Estimated by a model fitted to DFT

- tetragonal Co2B(101) on top of face-centered cubic Au(110): ML-predicted r2SCAN+rVV10 work of interfacial separation 2.9 J m-2
- cubic MgAg(100) on top of tetragonal CuAl2(110): ML-predicted r2SCAN+rVV10 work of interfacial separation 2.09 J m-2
- cubic BaMoO3(110) on top of orthorhombic Sr3GeO(100): ML-predicted r2SCAN+rVV10 (remark: this method failed a lab check: work of separation) work of interfacial separation 1.02 J m-2
- cubic Sr3SnO(110) on top of cubic CdTe(110): ML-predicted r2SCAN+rVV10 (remark: this method failed a lab check: work of separation) work of interfacial separation 0.9 J m-2
- orthorhombic RuB2(110) on top of half-Heusler NdPdBi(110): ML-predicted r2SCAN+rVV10 (remark: this method failed a lab check: work of separation) work of interfacial separation 2.32 J m-2
- C49 HfGe2(010) on top of TiSi2(001) [Cmcm]: ML-predicted r2SCAN+rVV10 work of interfacial separation 2.49 J m-2
- B2 PrHg(111) on top of cubic HfN(100): ML-predicted r2SCAN+rVV10 work of interfacial separation 1.64 J m-2
- MAX-phase Ti2GaN(0001) on top of tetragonal Tb2O2Te(103): ML-predicted r2SCAN+rVV10 (remark: this method failed a lab check: work of separation) work of interfacial separation 2.3 J m-2
- rhombohedral PdCoO2(0001) on top of cubic V3Ge(110): ML-predicted r2SCAN+rVV10 work of interfacial separation 5.64 J m-2
- B2 PrHg(100) on top of orthorhombic Li2PdO2(001): ML-predicted r2SCAN+rVV10 (remark: this method failed a lab check: work of separation) work of interfacial separation 2.57 J m-2
- hexagonal HfB2(0001) on top of hexagonal ZnO(11-20): ML-predicted r2SCAN+rVV10 (remark: this method failed a lab check: work of separation) work of interfacial separation 3.59 J m-2
- cubic SrHg(100) on top of cubic ZnS(111)A: ML-predicted r2SCAN+rVV10 (remark: this method failed a lab check: work of separation) work of interfacial separation 1.52 J m-2
- Ba(110) bonded to Ca-terminated CaTiO3(010) (orthorhombic perovskite type): ML-predicted r2SCAN+rVV10 (remark: this method failed a lab check: a work of adhesion's change between two substrates) work of separation (WoS) 0.53 J m-2
- tetragonal Ta5Ge3(110) on top of orthorhombic SrN6(011): ML-predicted r2SCAN+rVV10 (remark: this method failed a lab check: work of separation) work of interfacial separation 1.45 J m-2
- P63/mmc Dy(0001) on P63/mmc Ti3AlC2(0001): ML-predicted r2SCAN+rVV10 work of interfacial separation 3.14 J m-2
- P63/mmc Ti(10-11) on I4/mmm Gd2BiO2(001): ML-predicted r2SCAN+rVV10 work of interfacial separation 3.3 J m-2
- orthorhombic V6Si5(110) on top of tetragonal Mo2B(101): ML-predicted r2SCAN+rVV10 work of interfacial separation 4.89 J m-2
- rhombohedral Ni3S2(01-12) on top of γ-Mg2GeO4(110): ML-predicted r2SCAN+rVV10 (remark: this method failed a lab check: work of separation) work of interfacial separation 1.74 J m-2
- hexagonal Hf(10-11) on top of hexagonal Zr5Al3C(10-10): ML-predicted r2SCAN+rVV10 work of interfacial separation 3.28 J m-2
- Ba(110) on LiNbO3(11−20) (lithium niobate structure): ML-predicted r2SCAN+rVV10 (remark: this method failed a lab check: a work of adhesion's change between two substrates) work of separation (WoS) 1.48 J m-2
- Pa-3 PdAs2(110) on Pm-3m TiTc(100): ML-predicted r2SCAN+rVV10 work of interfacial separation 3.6 J m-2
- rock-salt NbN(100) on top of tetragonal Cu2CdSiTe4(001): ML-predicted r2SCAN+rVV10 (remark: this method failed a lab check: work of separation) work of interfacial separation 1.01 J m-2
- Pt(111) bonded to N-terminated TaN(10−12) (tungsten carbide structure): ML-predicted r2SCAN+rVV10 (remark: this method has passed no lab check, and failed one on pairs that react) work of separation (WoS) 2.54 J m-2
- P63/mmc Hf(0001) on Pm-3m ThTe(111): ML-predicted r2SCAN+rVV10 work of interfacial separation 2.71 J m-2
- tetragonal AgAuF4(100) on top of hexagonal CuAlO2(10-10): ML-predicted r2SCAN+rVV10 work of interfacial separation 1.3 J m-2
- trigonal Sb2Te(0001) on top of monoclinic NbSb2(001): ML-predicted r2SCAN+rVV10 work of interfacial separation 1.49 J m-2
- hexagonal Ti2InN(0001) on top of cubic Nb3Sn(111): ML-predicted r2SCAN+rVV10 work of interfacial separation 3.89 J m-2
- tetragonal Ni2B(211) on top of orthorhombic K2PtS2(001): ML-predicted r2SCAN+rVV10 (remark: this method failed a lab check: work of separation) work of interfacial separation 0.66 J m-2
- cubic CoGa(110) on top of L12 ThRh3(111): ML-predicted r2SCAN+rVV10 work of interfacial separation 3.5 J m-2
- hexagonal LaCu2(0001) on top of tetragonal Sn(100): ML-predicted r2SCAN+rVV10 work of interfacial separation 1.88 J m-2
- tetragonal Ni2B(110) on top of orthorhombic HfTe5(010): ML-predicted r2SCAN+rVV10 work of interfacial separation 1.79 J m-2
- tetragonal TiAl3(112) on top of cubic LaZn(110): ML-predicted r2SCAN+rVV10 work of interfacial separation 2.28 J m-2